# Learned estimates of DFT results (not first-principles results)

Gd$_{3}$SbO$_{7}$ [P$\bar{1}$] was studied in ML-r²SCAN, where its transverse sound speed equals 3.25 km/s.

Within ML-r2SCAN+rVV10 shifted to the HSE06 gap, C$_{13}$H$_{21}$YO$_{3}$ [P2$_{1}$] is found to have a predicted onset above band gap of 0.061 eV.